Estimates, from a fitted model

For each compound: ML-estimated band gap [electron volts]; ML-estimated enthalpy of formation ΔH_f [eV/atom]; ML-estimated incompressibility [GPa]; ML-estimated shear modulus [GPa]
Sr2Cu0.97Si2Ni0.03O7 = 3.23 -2.9 100 44.6
AgCuV0.25P0.75O4 = 2.17 -1.6 76 28.8
Cs2TaLiS4 = 3.35 -1.5 16.4 7.4
Ag3KHo2Te5 = 1.25 -1.0 37.9 18.2
SrFe2SiO6 = 2.28 -2.5 119 56
Ga0.71Hg0.1As0.9S0.29 = 1.29 -0.42 53 31.2
SrSe0.85Te0.15 = 3.65 -2.3 44.8 28.2
monoclinic K0.24Ag0.76AsSe2 (Cc, no. 9) = 1.71 -0.26 24.8 11.6
CdGeCu2Se2.43S1.57 = 1.59 -0.45 68 24.6
CdSnAs1.8Sb0.2 = 0.26 -0.14 58 23.5
TlP0.4As0.6O2 = 2.97 -1.5 24.5 12.8
Zn0.91Cd0.09Te = 2.20 -0.59 49.2 22.2
V3AlO9 = 2.58 -2.5 45.1 32.9
V2ZnGaAgO8 = 2.25 -2.0 100 39.9
TaBi14S24 = 1.17 -0.37 36.4 19.3
Os0.75Re0.25C4O4 (P21/c) = 2.65 -0.69 21.8 12.2